NaCuTaS₃ (Pnma), antisite copper on the tantalum sublattice (Cu_Ta), in the growth that favours it most by ML-r2SCAN with HSE06 band edges (remark: further charges may be stable) -> formation energy with Fermi level in mid gap 1.39 eV
As₈S₉ (P2/c), tellurium at the sulfur position (Te_S) by an ML model of the study of a defect (r2SCAN+rVV10, against HSE06's band edges) (remark: further charges may be stable) -> defect's formation energy in mid-gap, under the growth that favours it 0.20 eV
RhAsP (P2₁/c), missing phosphorus atom (v_P), in the growth that favours it most by ML-r2SCAN with HSE06 band edges (remark: further charges may be stable) -> formation energy with Fermi level in mid gap 2.30 eV
CuGaO2 (R-3m), Pm on Cu's site, in the growth that favours it most by ML-r2SCAN with HSE06 band edges (remark: further charges may be stable) -> formation energy with Fermi level in mid gap 4.57 eV
Ba₂BiNbO₆ (R3̄), missing oxygen atom (v_O), in the growth that favours it most by ML-r2SCAN with HSE06 band edges (remark: further charges may be stable) -> formation energy with Fermi level in mid gap 1.20 eV
Bi2Al8O15 (C2/c), Al on Bi's site, in the growth that favours it most by ML-r2SCAN with HSE06 band edges (remark: further charges may be stable) -> formation energy with Fermi level in mid gap 2.30 eV
stannite-type CZTS, missing copper atom (v_Cu), in the growth that favours it most by ML-r2SCAN with HSE06 band edges (remark: further charges may be stable) -> formation energy with Fermi level in mid gap 0.47 eV
MgCd₄S₅ (R3m), aluminum at the magnesium position (Al_Mg), in the growth that favours it most by ML-r2SCAN+rVV10 with HSE06 band edges (remark: further charges may be stable) -> formation energy with Fermi level in mid gap -0.59 eV
Bi2Se2S (Pnma), Cl on S's site, in the growth that favours it most by ML-r2SCAN+rVV10 with HSE06 band edges (remark: further charges may be stable) -> formation energy with Fermi level in mid gap -0.27 eV
MgF2 (Pa-3), O on F's site by an ML model of the study of a defect (r2SCAN, against HSE06's band edges) (remark: further charges may be stable) -> defect's formation energy in mid-gap, under the growth that favours it 1.66 eV
Hg₂CdTe₃ (Cc), chlorine at an interstitial site (Clᵢ) by an ML model of the study of a defect (r2SCAN+rVV10, against HSE06's band edges) (remark: further charges may be stable) -> defect's formation energy in mid-gap, under the growth that favours it 1.41 eV
Bi₄Au₄Te₉ (Pnma), selenium at the tellurium position (Se_Te), in the growth that favours it most by ML-r2SCAN with HSE06 band edges (remark: further charges may be stable) -> formation energy with Fermi level in mid gap 0.05 eV
MnZn₃S₄ (I4̄2m), antisite manganese on the zinc sublattice (Mn_Zn), in the growth that favours it most by ML-r2SCAN with HSE06 band edges (remark: further charges may be stable) -> formation energy with Fermi level in mid gap -0.06 eV
CdZnGa₄S₈ (P4̄), magnesium at the gallium position (Mg_Ga), in the growth that favours it most by ML-r2SCAN with HSE06 band edges (remark: further charges may be stable) -> formation energy with Fermi level in mid gap 0.51 eV
BaIn₄Sb₄S (R3m), antisite sulfur on the antimony sublattice (S_Sb), in the growth that favours it most by ML-r2SCAN+rVV10 with HSE06 band edges (remark: further charges may be stable) -> formation energy with Fermi level in mid gap 0.72 eV
Sr2Ta2O7 (Fd-3m), interstitial H by an ML model of the study of a defect (r2SCAN, against HSE06's band edges) (remark: further charges may be stable) -> defect's formation energy in mid-gap, under the growth that favours it 0.33 eV